Estimated by a model fitted to DFT

{"formula": "cubic RhSi(111)/cubic Mo3Si(111)", "xc": "ML-predicted r2SCAN+rVV10", "work of separation W_sep [J/m2]": 5.1}
{"formula": "Pm-3m MgPd(110) on Pm-3m PdCu3(111)", "xc": "ML-predicted r2SCAN+rVV10", "work of separation W_sep [J/m2]": 3}
{"formula": "tetragonal CoGa3(001)/cubic TiC(100)", "xc": "ML-predicted r2SCAN+rVV10", "work of separation W_sep [J/m2]": 2.4}
{"formula": "P2/c ScTaO4(010) on R-3c AlF3(01-12)", "xc": "ML-predicted r2SCAN+rVV10", "work of separation W_sep [J/m2]": 0.9}
{"formula": "hexagonal Ru(10-10)/rhombohedral RbTmO2(10-14)", "xc": "ML-predicted r2SCAN+rVV10", "remark": "this method failed a lab check: work of separation", "work of separation W_sep [J/m2]": 1.3}
{"formula": "MgWO4(010) with a CuAu(101) overlayer", "xc": "ML-predicted r2SCAN+rVV10", "remark": "this method failed a lab check: a work of adhesion's change between two substrates", "work of separation W_sep [J/m2]": 0.6}
{"formula": "tetragonal Ti2N(110)/hexagonal CdSe(10-10)", "xc": "ML-predicted r2SCAN+rVV10", "remark": "this method failed a lab check: work of separation", "work of separation W_sep [J/m2]": 2.5}
{"formula": "cubic Cu3TaS4(100)/rhombohedral NaYS2(10-14)", "xc": "ML-predicted r2SCAN+rVV10", "work of separation W_sep [J/m2]": 1}
{"formula": "Zn(0001) on Ti-ended Ti5Si3(0001) (Mn5Si3 structure)", "xc": "ML-predicted r2SCAN+rVV10", "remark": "this method has passed no lab check, and failed one on pairs that react", "work of separation W_sep [J/m2]": 3}
{"formula": "Al-ended Nb2AlC(0001) with a CuPd(110) overlayer", "xc": "ML-predicted r2SCAN+rVV10", "remark": "this method has passed no lab check, and failed one on pairs that react", "work of separation W_sep [J/m2]": 4.2}
{"formula": "trigonal IrGe4(10-10)/fcc Al(100)", "xc": "ML-predicted r2SCAN+rVV10", "work of separation W_sep [J/m2]": 2}
{"formula": "orthorhombic ZrSi(111)/monoclinic TaS3(10-2)", "xc": "ML-predicted r2SCAN+rVV10", "work of separation W_sep [J/m2]": 1.1}